{"formula": "orthorhombic AlGaMgS4", "sg": "Pnma", "xc": "ML-r²SCAN", "mean electron effective mass [m_e]": 0.51}
{"formula": "tetragonal Al7AuSr2", "sg": "P-4m2", "xc": "ML-r²SCAN", "bulk modulus [GPa]": 63}
{"formula": "orthorhombic Nb2SnCoO8", "sg": "Immm", "xc": "ML-HSE06, on the structure from r²SCAN+U", "electronic permittivity": 5.09}
{"formula": "cubic Co16Nb6Si7", "sg": "Fm-3m", "xc": "ML-r²SCAN", "shear modulus [GPa]": 136}
{"formula": "triclinic CrK2F8", "sg": "P-1", "xc": "ML-HSE", "electronic permittivity": 2.45}
{"formula": "monoclinic WCrNpNa3F13", "sg": "C2/m", "xc": "ML-r²SCAN+U", "formation energy [eV/atom]": -3.24}
{"formula": "rhombohedral Ge2SiS6", "sg": "R-3m", "xc": "ML-r²SCAN", "hole mass [m_e]": 1.02}
{"formula": "orthorhombic Sn2RhMg", "sg": "Pnma", "xc": "ML-r²SCAN", "shear modulus [GPa]": 36.8}
{"formula": "orthorhombic La2Li2Ge3", "sg": "Cmcm", "case": "(011) facet", "xc": "ML-r²SCAN", "surface energy [J/m2]": 0.94}
{"formula": "Ge covered by a-Be0.6Ti0.4O1.4", "xc": "ML-r²SCAN with hybrid band edges", "remark": "a learned potential made the glass; this method failed a lab check", "electron barrier [eV]": 1.67}
{"formula": "Ir (110)/single-layer ZrNCl junction", "xc": "ML-r²SCAN+rVV10", "unrelaxed work of separation [J/m²]": 0.64}
{"formula": "Fe2(CH4Mg2S)2(MgO)4(S2O3)", "sg": "P-1", "xc": "ML-HSE", "estimated band gap [eV]": 2.87}